# Surrogate-model predictions

Within ML-r²SCAN+rVV10, triclinic C44H22F4N4 (No. 2) is found to have a hole mass of 3.4 m_e.

triclinic BaAg2SiPoS3 (No. 1) was studied in ML-r2SCAN, where its hole mass equals 0.44 m_e.

Within ML-HSE06+SOC, TlCuPuSe3 (Cmcm) is found to have a hole mass of 1.44 m_e.

Within ML-r²SCAN+rVV10, triclinic C16H8S4Se4 (No. 2) is found to have a hole mass of 3.07 m_e.

Ba3SrBi2O9 (C2/c) was studied in ML-r2SCAN, where its hole mass equals 4.6 m_e.

Within ML-HSE06 with spin-orbit coupling where it matters, averaged at 300 K, over all directions, cubic BeCr2Se4 (No. 227) is found to have a mean hole mass in HSE06 of 0.92 mₑ.

Within ML-r²SCAN+rVV10, Sr2Mg3Ag10Ge5O20 (Cc) is found to have a hole mass of 4.6 m_e.

Within ML-r²SCAN+rVV10, Hf2ZrGa2S9 (C2/m) is found to have a hole mass of 1.05 m_e.

monoclinic RbZnBrF2 (No. 11) was studied in ML-r²SCAN+rVV10, where its hole mass equals 2.70 m_e.

Ba3Be2CaS6 (C2/m) was studied in ML-r²SCAN+rVV10, where its hole mass equals 0.93 m_e.

monoclinic GeNb2O7 (No. 14) was studied in ML-r²SCAN+rVV10, where its hole mass equals 5.0 m_e.

Sr9O4Br10 (P4/n) was studied in ML-r²SCAN+rVV10, where its hole mass equals 14.8 m_e.